Estimated by a model fitted to DFT

ML-estimated r2SCAN+rVV10 gives P-6m2 MoC(11-20) on P-4m2 InGaP2(100) [zincblende (110)] (remark: this method failed a lab check: work of separation) a separation work of 2.2 J/m^2. ML-estimated r2SCAN+rVV10 gives LuVO₄ (110) grown on ZnSiN₂ (100) a separation work of 1.2 J/m^2. ML-estimated r2SCAN+rVV10 gives SrF₂ (110) grown on CuAlS₂ (101) a separation work of 0.8 J/m^2. ML-estimated r2SCAN+rVV10 predicts that CaAgP (0001) grown on KPrS₂ (0001) has a separation work of 0.8 J/m^2. ML-estimated r2SCAN+rVV10 predicts that Mo₃Ge (110) grown on Mo₅Ge₃ (110) has a separation work of 4.9 J/m^2. ML-estimated r2SCAN+rVV10 gives SrHg (100) grown on WSi₂ (110) a separation work of 2.1 J/m^2. ML-estimated r2SCAN+rVV10 gives Mg (0001) on a Ta₂C (0001) substrate (remark: this method has passed no lab check, and failed one on pairs that react) an ideal work of separation (W_sep) of 3.1 J/m^2. ML-estimated r2SCAN+rVV10 gives SrMg₂Sb₂ (0001) grown on SrZn₂As₂ (0001) a separation work of 0.9 J/m^2. ML-estimated r2SCAN+rVV10 predicts that P-6m2 LiPd(10-11) on Cmc21 Si2N2O(100) (remark: this method failed a lab check: work of separation) has a separation work of 3 J/m^2. ML-estimated r2SCAN+rVV10 gives Fm-3m Pd(111) on Fm-3m Co2MnSn(111) a separation work of 4.2 J/m^2. ML-estimated r2SCAN+rVV10 gives V₃B₄ (001) grown on TiN (100) a separation work of 5.9 J/m^2. ML-estimated r2SCAN+rVV10 predicts that Fd-3m LuIr2(110) on I-42d CuInSe2(101) (remark: this method failed a lab check: work of separation) has a separation work of 2.1 J/m^2.